SrCdF4 (space group No. 123) by ML-r2SCAN, of the electrons alone, at long wavelengths => refractive index 1.536
SbN2F3 (space group No. 11) by ML-r2SCAN and r2SCAN+rVV10 => refractive index 1.471
GeTiO4 (space group No. 65) by ML-HSE06 => refractive index 2.21
Ca2YZnSnAu3S7 (space group No. 2) by ML-r2SCAN, of the electrons alone, at long wavelengths => refractive index 2.59
Co2(PO4)Br (space group No. 11) by ML-r2SCAN+U and HSE06 => refractive index 1.84
BaYO(BO3) (space group No. 187) by ML-HSE06 => refractive index 1.78
CaMn2SiO6 (space group No. 146) by ML-HSE06 => refractive index 2.30
PbGaF7 (space group No. 2) by ML-HSE06 => refractive index 1.570